crystal, method, remark, work of adhesion Wad for rigid separation [J/m²]
Os3Ti on amorphous Al2O3, ML-r²SCAN, a learned potential made the glass, 2.5
largely disordered Cu/a-ZrO2, ML-r²SCAN, a learned potential made the glass, 1.0
"largely disordered ZrTi/a-Al2O3, with 2 O/nm² at the interface", ML-r²SCAN, a learned potential made the glass, 3.8
crystalline HfZrN2/a-ZrO2, ML-r²SCAN, a learned potential made the glass, 2.4
Ni3Lu/a-ZrO2, ML-r²SCAN, a learned potential made the glass, 3.1
crystalline MoTaN2 on amorphous Al2O3 with 7 O/nm² between them, ML-r²SCAN, a learned potential made the glass, 3.5
"Nb3Al/a-Al2O3, with 2 O/nm² at the interface", ML-r²SCAN, a learned potential made the glass, 2.3
Rh3Au/a-HfO2, ML-r²SCAN, a learned potential made the glass, 1.2
Sc3Hf/a-ZrO2, ML-r²SCAN, a learned potential made the glass, 4.9
Nb3Ta/a-HfSiO4, ML-r²SCAN, a learned potential made the glass, 2.2
crystalline Ti3WC4/a-ZrO2, ML-r²SCAN, a learned potential made the glass, 1.6
Nb3Sn/a-HfO2, ML-r²SCAN, a learned potential made the glass, 1.4
Pt3La/a-HfSiO4, ML-r²SCAN, a learned potential made the glass, 1.6
Pb3Ta/a-HfSiO4, ML-r²SCAN, a learned potential made the glass, 0.2
Nb3Hf/a-ZrO2, ML-r²SCAN, a learned potential made the glass, 3.7
crystalline CrNb/a-HfO2, ML-r²SCAN, a learned potential made the glass, 3.1
Rh3Zn/a-Al2O3, ML-r²SCAN, a learned potential made the glass, 1.3
BaW/a-HfO2, ML-r²SCAN, a learned potential made the glass, 2.3
crystalline AlW on amorphous Al2O3, ML-r²SCAN, a learned potential made the glass, 2.3
crystalline MoAlC2/a-Al2O3, ML-r²SCAN, a learned potential made the glass, 2.0
InLu/a-HfO2, ML-r²SCAN, a learned potential made the glass, 3.0
CoTl on amorphous HfO2 with 7 O/nm² between them, ML-r²SCAN, a learned potential made the glass, 2.1
Sn3Pd on amorphous HfO2, ML-r²SCAN, a learned potential made the glass, 0.4
crystalline CoZrN2/a-ZrO2, ML-r²SCAN, a learned potential made the glass, 2.4